## Al$_3$Cu$_3$TeOs$_2$O$_{18}$ (P4$_2$nm)
ML-r2SCAN+U and HSE06 results
high-frequency relative permittivity: 7.20

## NiAl(110) on GaPO$_4$(01$\bar{1}$2)
ML-r2SCAN+rVV10 results
remark: this method failed a lab check
work of separation: 0.89 J/m²

## crystalline Ni3Pt on amorphous HfSiO4
ML-r²SCAN results
remark: a learned potential made the glass; this method failed a lab check
EWF: 5.04 eV

## Cu$_3$OF$_5$ (C2/m)
ML-r²SCAN results
shear modulus: 33.6 GPa

## LaNbF7 (C2/m), (001) surface, from the bulk band edges
ML-HSE results
ionisation energy: 6.41 eV

## CsSr$_2$F$_5$ (P2$_1$/c)
ML-r²SCAN results
r2SCAN-BTE orientationally averaged lattice thermal conductivity at 300 K in the isotopically pure limit: 1.42 W/m·K

## PbSrTe$_2$ (R$\bar{3}$m), (10$\bar{1}$7)-oriented surface
ML-r²SCAN results
E$_{ads}$(F) from r2SCAN: 0.06 eV

## CsNb$_2$O$_6$ (Fd$\bar{3}$m)
ML-r²SCAN results
remark: without LO-TO splitting
maximum zone-center phonon frequency (no LO-TO splitting): 854 cm⁻¹

## ReSi$_3$P$_3$ (Pm), Re$_{Si}$ center
ML-r2SCAN with HSE06 band edges results
remark: further charges may be stable
(0/−1) level relative to the valence band maximum: 0.98 eV

## Rb$_2$Se (rubidium selenide) (Pnma), (011)-oriented surface
ML-r²SCAN results
ionisation energy: 2.79 eV

## Mn$_2$FeRh$_4$Bi (Pmmn), (001)-oriented surface
ML-r²SCAN results
work function: 4.26 eV

## Co$_4$Sn$_3$P$_{10}$Se$_8$ (P4/mmm)
ML-r²SCAN results
formation energy from the elements: -0.26 eV per atom

## F in the Ni matrix (T = 500 K)
ML-r²SCAN results
grain boundary segregation free energy: -1.47 eV

## amorphous Mg50Al39Si11 oxide
ML-HSE results
remark: a learned potential made the glass
estimated band gap including tail states: 4.86 eV

## Rb$_3$TlAu$_6$Se$_5$ (P31m)
ML-r2SCAN+rVV10 results
formation energy from the elements: -0.55 eV per atom

## Cs$_2$KInSb$_2$ (Ibam)
ML-r2SCAN+rVV10 results
formation energy from the elements: -0.62 eV per atom

## PdBi$_2$/1L-ZrS$_2$ junction
ML-r2SCAN+rVV10 results
rigid work of separation: 0.47 J/m²

## KErO$_2$ (R$\bar{3}$m), F$_{O}$ center, under the most favorable growth conditions for the defect
ML-r2SCAN with HSE06 band edges results
remark: further charges may be stable
defect formation energy at mid-gap: 0.00 eV

## BaPdAl$_2$ (Cmcm)
ML-r²SCAN results
shear modulus: 28.9 GPa

## amorphous Ge$_{0.7}$Y$_{0.3}$O$_{1.15}$/1L-WS$_2$
ML-r2SCAN with hybrid band edges results
remark: a learned potential made the glass; this method failed a lab check
conduction band offset (Ge$_{0.7}$Y$_{0.3}$O$_{1.15}$ relative to WS$_2$): 1.30 eV

## I41/amd YSi2(001) on C2/m Ta2Te3(20-1)
ML-r2SCAN+rVV10 results
remark: this method failed a lab check
work of separation: 0.44 J/m²

## K8Na16Bi3As16Au21 (P4mm)
ML-r2SCAN+rVV10 results
estimated band gap: 0.00 eV

## KBaYSi$_2$O$_7$ (P2$_1$/c), Al$_{Si}$ center
ML-DD-RSH-CAM results
remark: further charges may be stable
(0/−1) level relative to the valence band maximum: 2.46 eV

## glassy Ge$_{15}$Sb$_{12}$Se$_{73}$
ML-r2SCAN+rVV10 results
remark: a learned potential made the glass
ΔE$_f$: -0.12 eV per atom